These calculated values have been blurred a little, so none is exact.

The approximate HSE06 prediction for the metastable transition level ε(2+/+) measured from the VBM of a defect pair of a N atom occupying a C lattice site and the H interstitial in 4H-SiC is 2.4 eV.
For a system consisting of C on O's site next to Hf on Ga's site in β-Ga2O3 (C2/m), the approximate HSE06 metastable transition level ε(0/−) measured from the VBM is about 2.52 eV.
The approximate r²SCAN functional places the metastable transition level ε(3+/2+) measured from the VBM for a vacancy of O next to interstitial H in bixbyite In2O3 (Ia-3) at about 1.36 eV.
Property: metastable transition level ε(6+/5+) measured from the VBM; system: a defect pair of a S atom occupying an O lattice site and a Sn atom occupying a Hf lattice site in monoclinic HfO2 (remark: the host may rearrange around S_O–Sn_Hf(+6); S_O–Sn_Hf(+6) may not be converged; a level of S_O–Sn_Hf may be missing); approximate r²SCAN value: 0.34 eV.
Within the approximate r²SCAN approximation, the metastable transition level ε(2+/+) measured from the VBM for a defect pair of a Ga atom occupying a Sn lattice site and a Ga atom occupying a Sn lattice site in tetragonal SnO takes the value 0.28 eV.
Approximate HSE06 puts the metastable transition level ε(−/2−) measured from the VBM for an aluminum–arsenic divacancy in AlAs at about 1.1 eV.
With exchange and correlation described by approximate HSE06, the metastable transition level ε(3+/2+) measured from the VBM for a defect pair of a Sn atom occupying a Zn lattice site and a Sn atom occupying a Zn lattice site in ZnO is about 1.55 eV.
Note on a defect pair of a N atom occupying an O lattice site and the H interstitial in MgO: metastable transition level ε(3+/2+) measured from the VBM with approximate HSE06 is 0.1 eV.
Within the approximate HSE06 approximation, the metastable transition level ε(0/−) measured from the VBM for a defect pair of a Sr atom occupying a Hf lattice site and a Sr atom occupying a Hf lattice site in monoclinic HfO2 (P21/c, monoclinic) (remark: the host may rearrange around Sr_Hf–Sr_Hf(0)) takes the value about 1.42 eV.
With approximate r²SCAN, the metastable transition level ε(8+/7+) measured from the VBM for a defect pair of a C atom occupying an O lattice site and an O vacancy in monoclinic ZrO2 (P21/c, monoclinic) (remark: C_O–v_O(+8) is lower with its parts further apart; the host may rearrange around C_O–v_O(+8); C_O–v_O(+8) may not be converged) is 2.37 eV.
The predicted metastable transition level ε(4+/3+) measured from the VBM for a defect pair of a Ba atom occupying a Hf lattice site and a C atom occupying an O lattice site in monoclinic HfO2 (P21/c, monoclinic) (remark: the host may rearrange around Ba_Hf–C_O(+4); Ba_Hf–C_O(+4) may not be converged), using approximate r²SCAN, is 2.55 eV.
The table lists the approximate r²SCAN metastable transition level ε(+/0) measured from the VBM for S on P's site next to Te on P's site in zinc-blende GaP (F-43m) (remark: the host may rearrange around S_P–Te_P(0)) as 1.6 eV.
Approximate HSE06 predicts the metastable transition level ε(2+/+) measured from the VBM for Mg on C's site next to Mg on C's site in C (Fd-3m) (remark: Mg_C–Mg_C(+2) is lower with its parts further apart; Mg_C–Mg_C(+2) may not be converged; a lower state of Mg_C–Mg_C(+2) may be missing) to be 2.12 eV.
The approximate HSE06 value of the metastable transition level ε(+/0) measured from the VBM for a defect pair of a Mg atom occupying a Zr lattice site and a Ta atom occupying a Zr lattice site in monoclinic ZrO2 (P21/c, monoclinic) (remark: the host may rearrange around Mg_Zr–Ta_Zr(+1)) is 1.5 eV.
